Rough figures, taken from calculations and perturbed at random

4H-SiC (P63mc), aluminum replacing a silicon atom next to beryllium at a silicon site / approximate HSE06 / ε(0/-1) above the valence band maximum 0.17 eV
monoclinic ZrO2, O_i defect and one O atom in an interstitial position side by side / approximate HSE06 / -2/-4 ionization level above the VBM 2.64 eV
α-Al2O3 (R-3c), Hf on Al's site next to Hf on Al's site / approximate HSE06 / transition level above valence band (+2/+1) 5.58 eV
crystalline InGaZnO4, with Ga and Zn ordered in rows, Zn_Ga substitutional defect immediately neighbouring a single Ga vacancy / approximate HSE06 (remark: the host may rearrange around Zn_Ga–v_Ga(+2); Zn_Ga–v_Ga(+2) has rearranged away from the named sites; Zn_Ga–v_Ga(+1) can rearrange into a lower defect; the host may rearrange around Zn_Ga–v_Ga(+1)) / E(+2/+1) − E_VBM -0.01 eV
monoclinic HfO2, first-neighbour pair formed by an interstitial F atom and one Sr atom in place of a host Hf atom / approximate HSE06 (remark: Sr_Hf–F_i(-1) can rearrange into a lower defect; the host may rearrange around Sr_Hf–F_i(-1); Sr_Hf–F_i can rearrange into a lower defect) / -1/-3 thermodynamic level (from VBM) 2.02 eV
C-type Y2O3, F at an O site / approximate HSE06 / E(+1/-1) − E_VBM 4.98 eV
wurtzite AlN, Be at an Al site next to Mg in place of one Al atom / approximate HSE06 / (-1/-2) level measured from the valence band maximum 1.27 eV
silicon, substitutional Au on the Si site in the first coordination shell of the P-on-Si substitution / approximate HSE06 / (0/-1) level measured from the valence band maximum 0.72 eV
A-type La2O3, nearest-neighbour configuration of Y occupying one La site and a single O interstitial / approximate HSE06 / ε(0/-2) above the valence band maximum 2.43 eV
SiGe, ordered as zinc blende (the real alloy is random), P on Ge's site next to P on Ge's site / approximate HSE06 (remark: P_Ge–P_Ge can rearrange into a lower defect) / thermodynamic +2/+1 level above the valence band 0.83 eV
Hf0.5Zr0.5O2 in hafnia's polar orthorhombic form, with Hf and Zr in alternate (001) planes, first-neighbour pair formed by Sr at a site normally held by Hf and substitutional N on the O site / approximate HSE06 / location of ε(+1/0) above the valence band edge 1.84 eV